Estimates for ideal, clean interfaces

Ag(111) (Fm-3m)/PrBr3(10-10) (P6_3/m) interface; ML-r²SCAN+rVV10 (remark: this method failed a lab check: work of separation); work of separation per unit area: 0.36 J/m²
BaS3(101) (P-42_1m)/Ba2ZnBi2(110) (Ibam) interface; ML-r²SCAN+rVV10; work of separation per unit area: 0.64 J/m²
Co2B(101) (I4/mcm)/LaOF(100) (P4/nmm) interface; ML-r²SCAN+rVV10 (remark: this method failed a lab check: work of separation); work of separation per unit area: 1.08 J/m²
I4/mcm Mo5Si3(110) on P63/mmc Ru(0001); ML-r²SCAN+rVV10; work of separation per unit area: 5.15 J/m²
Pt(111) (Fm-3m)/SiO2(100) (P4_12_12) interface; ML-r²SCAN+rVV10 (remark: this method failed a lab check: work of separation); work of separation per unit area: 2.1 J/m²
LiGa(111) (Fd-3m)/MgB2(10-11) (P6/mmm) interface; ML-r²SCAN+rVV10; work of separation per unit area: 1.37 J/m²
ZnCr2O4(100) (Fd-3m)/BaTiO3(100) (Amm2) interface; ML-r²SCAN+rVV10; work of separation per unit area: 1.98 J/m²
Co2MnGa(110) (Fm-3m)/Au(111) (Fm-3m) interface; ML-r²SCAN+rVV10; work of separation per unit area: 2.97 J/m²